Wherever a method is named below, the value is a machine-learned estimate of what it would give, not a calculation or measurement. Some random noise has been added.

The value we adopt for the surrogate HSE06 neutral binding energy (referenced to the two isolated neutral defects, positive if pairing is favoured) of the 1NN complex of interstitial Cl with Zn on the Si sublattice in Si is 1.7 eV.
According to surrogate HSE06, the binding energy (energy released when two neutral defects form a neutral pair) for the 1NN complex of Al on a host lattice site with a single Al atom replacing Ge in Ge equals about -0.15 eV.
The table lists the surrogate HSE06 neutral-pair binding energy for substitutional Sc on the Si site immediately neighbouring interstitial Ag in SiGe as 1.2 eV.
For Si (Fd-3m) containing W at an interstitial site attached to a cluster of two As substituted next to a vacancy (remark: all defects neutral), the stepwise interstitial binding energy at the surrogate HSE06 level of theory is 2.5 eV.
For the 1NN complex of B at a site normally held by Si with one In atom in place of a host Si atom in SiGe, ordered as zinc blende (the real alloy is random) (remark: all defects neutral), surrogate HSE06 gives the pairwise binding energy as about 0.21 eV.
For the neutral-pair binding energy of Au occupying one Si site immediately neighbouring substitutional Sc in Si (Fd-3m), surrogate HSE06 yields about 1.38 eV.
With exchange and correlation described by surrogate HSE06, the neutral binding energy (referenced to the two isolated neutral defects, positive if pairing is favoured) for the Y_Si substitutional defect immediately neighbouring substitutional Ag on the Si site in silicon is 2.1 eV.
For germanium with a single Zn interstitial sitting right next to Hf at a site normally held by Ge, the pair binding energy (energy of the isolated neutral defects minus that of the neutral pair) expected from surrogate HSE06 is about 1.35 eV.
Surrogate HSE06 neutral-state binding energy for the Al_i defect paired with one Au atom in an interstitial position at nearest-neighbour distance in SiGe, ordered as zinc blende (the real alloy is random): about 1.2 eV.
System: a cluster of one Zn and two B substituted next to a vacancy in germanium; functional: surrogate HSE06; overall cluster binding energy (all species neutral, positive when more stable than the fully separated parts): about 1.32 eV.
